Estimates, from a fitted model

Table. ML-estimated Debye temperature [K].
Na₂PtS₂ (sodium platinum sulfide) | 230
BaSm₂Si₆ (barium samarium silicide) | 356
SmSbSe | 239
Ru0.89Fe0.056Mo0.024Pt0.03As2 (Pnnm) | 444
InAl0.9Fe0.1MgO4 (R-3m) | 583
Er₂Al₃Mo₄N₃ (erbium aluminum molybdenum nitride) | 404
Ga₀.₂₆In₀.₇₄S (gallium indium sulfide) | 218
Dy8S3 | 230
In4GeTe7 (P-3m1) | 160
GeLuPd₂ | 237
S₂LaPb | 200
ZrRhGe (zirconium rhodium germanide) | 360
Mn₂Sb₀.₉₈Ge₀.₀₂ (No. 129) | 223
K₃As₇ (potassium arsenide) | 170
Ce₂Si (cerium silicide) | 209
YVPO | 424